Machine-learning estimates for known or invented materials (not calculations).

## amorphous La0.6Si0.4O1.7 on monolayer MoS2
ML-r²SCAN with hybrid band edges results
remark: a learned potential made the glass; this method failed a lab check
electron barrier: 3.60 eV

## Bi₂GaCrS₆ in R3, rhombohedral
ML-r²SCAN+U results
hole mass: 1.35 m_e

## Y3Sc on amorphous HfO2
ML-DFT-r2SCAN results
remark: a learned potential made the glass
unrelaxed work of separation: 4.10 J/m²

## Na2V4O11 in P-1, (100) surface
ML-r²SCAN+U+rVV10 results
ionization potential: 7.46 eV

## Al7GaP8 in F-43m, Co on Ga's site
ML-DD-RSH-CAM results
remark: further charges may be stable
transition level above valence band (0/-1): 0.51 eV

## Ba₆Ra₃TiSn₂O₁₅ in P4/nmm, tetragonal
ML-DFT-r2SCAN results
electronic permittivity by r2SCAN: 4.08

## amorphous P78B15Zr7 oxide
ML-r²SCAN+rVV10 results
remark: a learned potential made the glass
density: 2.66 g/cm³

## body-centered cubic molybdenum, single manganese impurity atom
ML-DFT-r2SCAN results
heat of solution from its element: 0.24 eV

## NdIn₃PO₉ in P1, triclinic
ML-DFT-r2SCAN results
static permittivity: 14.2

## zirconium nickel stannide in F4̄3m, cubic, Sn-site C
ML-DFT-HSE06 results
remark: further charges may be stable
transition level above valence band (+1/0): 0.11 eV

## tetragonal iridium oxide (101) grown on cubic barium stannate (100)
ML-r²SCAN+rVV10 results
remark: this method failed a lab check
work of separation: 1.99 J/m²

## (100) AgNi₅Se₈ surface in F4̄3m, cubic
ML-RPBE results
adsorption energy of O by RPBE: 1.90 eV